Surrogate-model predictions

crystal & symmetry & system & functional & remark & result \\
\hline
MgO & Fm-3m & Zn_Mg substitution beside Te replacing an O atom & ML-HSE06 & - & energy lowering upon pairing, Te_O(+1) + Zn_Mg(0) → Te_O–Zn_Mg(+1) 0.93 eV \\
wurtzite AlN & P63mc & nearest-neighbour pair of the Mn-on-Al substitution and Mg occupying one Al site & ML-estimated HSE06 & - & binding energy (positive if they attract) (between neutral defects) 1.33 eV \\
rutile TiO2 & - & Br replacing an O atom paired with Si in place of one O atom & estimated HSE06 & shallow levels aren't counted & E_C − ε(+1/0) 0.58 eV \\
rutile SnO2 & - & complex of substitutional carbon on the oxygen sublattice and niobium in place of one tin atom & ML-HSE06 & shallow levels aren't counted & transition level above valence band (+3/0) 2.16 eV \\
monoclinic HfO2 & P21/c & K at an interstitial site directly beside Sr substituting for Hf & ML-predicted HSE06 & - & charge-neutral pair binding energy 4.76 eV \\
monoclinic Ga2O3 & - & one Na atom in place of a host Ga atom and one Re atom in place of a host Ga atom side by side & estimated HSE06 & shallow levels aren't counted & ε(+2/+1) − E_V 1.28 eV \\
bulk 2H-WSe2 & - & As on Se's site next to Be on W's site & surrogate HSE06 & - & pair binding energy (As_Se(0) + Be_W(0) + h⁺ → As_Se–Be_W(+1)) 0.76 eV \\
wurtzite GaN & - & extra, interstitial oxygen atom beside a gallium vacancy & ML-estimated HSE06 & - & pair binding energy (v_Ga(+1) + O_i(0) → v_Ga–O_i(+1)) 2.72 eV \\